Estimates for ideal, clean interfaces

| Formula | Method | Remark | Result |
|---|---|---|---|
| monoclinic Ni3Sn4 (100) on an orthorhombic ZrSi (111) substrate | surrogate r2SCAN+rVV10 | - | interface separation energy 3.05 J m-2 |
| Pnnm InS(010) on R-3m MgAl2Se4(0001) | surrogate r2SCAN+rVV10 | - | interface separation energy 0.23 J m-2 |
| Pnnm CuSe2(010) on I41md NbP(103) | surrogate r2SCAN+rVV10 | - | interface separation energy 1.06 J m-2 |
| trigonal CaCd2P2 (10-11) on an orthorhombic K2Se3 (110) substrate | surrogate r2SCAN+rVV10 | - | interface separation energy 0.56 J m-2 |
| monoclinic NbAs2 (001) on a cubic ZrIr3 (110) substrate | surrogate r2SCAN+rVV10 | - | interface separation energy 4.36 J m-2 |
| cubic Li2Te (111) on an orthorhombic InS (010) substrate | surrogate r2SCAN+rVV10 | - | interface separation energy 0.49 J m-2 |
| tetragonal TiGa3 (001) on a hexagonal LaCu2 (10-11) substrate | surrogate r2SCAN+rVV10 | - | interface separation energy 2.42 J m-2 |
| HfO2 (010) [Pbca] on a rhombohedral InBO3 (10-11) substrate | surrogate r2SCAN+rVV10 | - | interface separation energy 2.13 J m-2 |
| Pt(111) on GeO2(100) (rutile structure) | surrogate r2SCAN+rVV10 | this method failed a lab check: a work of adhesion's change between two substrates | work of interfacial separation per unit area 0.51 J m-2 |
| Cmcm ZrSi2(010) on I4/mcm Ta2Si(112) | surrogate r2SCAN+rVV10 | - | interface separation energy 3.84 J m-2 |
| tetragonal Sn (101) on a cubic NbRh3 (100) substrate | surrogate r2SCAN+rVV10 | - | interface separation energy 3.65 J m-2 |
| P63/mmc Be(10-10) on P2/c YTaO4(001) | surrogate r2SCAN+rVV10 | this method failed a lab check: work of separation | interface separation energy 1.57 J m-2 |
| cubic Ni3Si (110) on a cubic GaP (110) substrate | surrogate r2SCAN+rVV10 | this method failed a lab check: work of separation | interface separation energy 2.85 J m-2 |
| cubic PrCd (111) on a cubic Pt (111) substrate | surrogate r2SCAN+rVV10 | - | interface separation energy 4.01 J m-2 |
| P63/mmc AuSn(10-10) on Im-3m Li(100) | surrogate r2SCAN+rVV10 | - | interface separation energy 2.05 J m-2 |
| monoclinic Sr2B2O5 (100) on an orthorhombic CoAsS (120) substrate | surrogate r2SCAN+rVV10 | - | interface separation energy 0.71 J m-2 |
| tetragonal Fe2B (101) on a trigonal TiTe2 (0001) substrate | surrogate r2SCAN+rVV10 | - | interface separation energy 1.17 J m-2 |
| orthorhombic PtSi (101) on a hexagonal Nb2AlC (0001) substrate | surrogate r2SCAN+rVV10 | - | interface separation energy 4.44 J m-2 |
| tetragonal YSi2 (103) on an orthorhombic Sr2Ge (010) substrate | surrogate r2SCAN+rVV10 | this method failed a lab check: work of separation | interface separation energy 1.34 J m-2 |
| Pm-3m PdCu3(110) on P2/c InNbO4(110) | surrogate r2SCAN+rVV10 | this method failed a lab check: work of separation | interface separation energy 1.46 J m-2 |
| cubic Nb3Te (110) on a tetragonal ZnSnSb2 (110) substrate | surrogate r2SCAN+rVV10 | this method failed a lab check: work of separation | interface separation energy 3.14 J m-2 |
| P-3m1 La2O3(0001) on P-3m1 TiS2(0001) | surrogate r2SCAN+rVV10 | - | interface separation energy 0.59 J m-2 |
| rhombohedral ZnPdF6 (0001) on a rhombohedral Cr2O3 (0001) substrate | surrogate r2SCAN+rVV10 | - | interface separation energy 1.52 J m-2 |
| tetragonal W5Si3 (100) on a tetragonal YVO4 (110) substrate | surrogate r2SCAN+rVV10 | this method failed a lab check: work of separation | interface separation energy 1.24 J m-2 |
| orthorhombic Ni2Si (100) on a cubic HoRh (110) substrate | surrogate r2SCAN+rVV10 | - | interface separation energy 3.47 J m-2 |
| orthorhombic Ag3Sn (021) on an orthorhombic TlAgTe (101) substrate | surrogate r2SCAN+rVV10 | this method failed a lab check: work of separation | interface separation energy 0.87 J m-2 |
| cubic Bi2Ru2O7 (110) on an orthorhombic GeS (001) substrate | surrogate r2SCAN+rVV10 | this method failed a lab check: work of separation | interface separation energy 1.42 J m-2 |
| Ce(001) on N-ended MoN(11−20) (δ-MoN structure) | surrogate r2SCAN+rVV10 | this method has passed no lab check, and failed one on pairs that react | work of interfacial separation per unit area 3.46 J m-2 |
| cubic Ti3AlC (111) on a trigonal Pd3P2S8 (0001) substrate | surrogate r2SCAN+rVV10 | this method failed a lab check: work of separation | interface separation energy 1.66 J m-2 |
| cubic Al (111) on a monoclinic TaSb2 (10-1) substrate | surrogate r2SCAN+rVV10 | - | interface separation energy 1.03 J m-2 |
| hexagonal Sr (0001) on a tetragonal CuAl2 (211) substrate | surrogate r2SCAN+rVV10 | - | interface separation energy 1.84 J m-2 |
| Cmcm NiB(010) on Fm-3m ZrN(100) | surrogate r2SCAN+rVV10 | - | interface separation energy 2.37 J m-2 |